Estimated by a model fitted to DFT

Within ML-estimated r2SCAN+rVV10, the HfH2(101) [I4/mmm]/CdBr2(0001) [P63mc] [4H polytype] interface (remark: this method failed a lab check: work of separation) is found to have a work of separation (WoS) of 0.3 J/m^2.
the Cu2ZnSnS4(001) [I-4]/BaTe3(001) [P-421m] interface was studied in ML-estimated r2SCAN+rVV10, where its work of separation (WoS) equals 0.5 J/m^2.
the MgAl2O4(111) [Fd-3m]/LaInO3(110) [Pnma] interface was studied in ML-estimated r2SCAN+rVV10, where its work of separation (WoS) equals 2.3 J/m^2.
Within ML-estimated r2SCAN+rVV10, the MgO(100) [Fm-3m]/NaHoS2(10-14) [R-3m] interface is found to have a work of separation (WoS) of 0.5 J/m^2.
the LiPb(10-11) [R-3m]/Bi2O2Se(101) [I4/mmm] interface was studied in ML-estimated r2SCAN+rVV10 (remark: this method failed a lab check: work of separation), where its work of separation (WoS) equals 1.3 J/m^2.
the Pd3Sn(100) [Pm-3m]/Ti3AlN(100) [Pm-3m] interface was studied in ML-estimated r2SCAN+rVV10, where its work of separation (WoS) equals 4.8 J/m^2.
Within ML-estimated r2SCAN+rVV10, the Co(111) [Fm-3m]/PdCoO2(01-12) [R-3m] interface is found to have a work of separation (WoS) of 2.8 J/m^2.
the Zr2InN(0001) [P63/mmc]/LuPd(110) [Pm-3m] interface was studied in ML-estimated r2SCAN+rVV10, where its work of separation (WoS) equals 3 J/m^2.
the GaP(100) [F-43m]/GaN(100) [F-43m] interface was studied in ML-estimated r2SCAN+rVV10, where its work of separation (WoS) equals 2.8 J/m^2.
Within ML-estimated r2SCAN+rVV10, the MnTe(0001) [P63/mmc]/MgWO4(110) [P2/c] interface is found to have a work of separation (WoS) of 0.7 J/m^2.
Within ML-estimated r2SCAN+rVV10, the Rh2O3(100) [Pbcn]/CaWO4(001) [I41/a] interface is found to have a work of separation (WoS) of 2 J/m^2.
the NbO(100) [Pm-3m]/Ca4Bi2O(001) [I4/mmm] interface was studied in ML-estimated r2SCAN+rVV10 (remark: this method failed a lab check: work of separation), where its work of separation (WoS) equals 1.1 J/m^2.
Within ML-estimated r2SCAN+rVV10, Tl(0001) on top of Cu2O(111) (cuprite type) (remark: this method failed a lab check: a work of adhesion's change between two substrates) is found to have an interfacial cleavage energy of 1.2 J/m^2.
Ag(111) on top of V-ended VB2(0001) (aluminium diboride type) was studied in ML-estimated r2SCAN+rVV10 (remark: this method has passed no lab check, and failed one on pairs that react), where its interfacial cleavage energy equals 3.3 J/m^2.
the AlTi4N3(0001) [P63/mmc]/Co2Si(100) [Pnma] interface was studied in ML-estimated r2SCAN+rVV10, where its work of separation (WoS) equals 5.2 J/m^2.
Within ML-estimated r2SCAN+rVV10, P63/mmc VP(10-10) on Pnma BaCeO3(010) (remark: this method failed a lab check: work of separation) is found to have a work of separation (WoS) of 0.9 J/m^2.